Estimated by a model fitted to DFT

With estimated r2SCAN+rVV10, we obtain for orthorhombic Cs₂P₃(001) with an orthorhombic NiGe(001) overlayer (remark: this method failed a lab check: work of separation) a work of separation of 0.39 J/m².
With estimated r2SCAN+rVV10, we obtain for Pm-3m LaPd3(111) on R32 Ni3Se2(01-12) a work of separation of 1.38 J/m².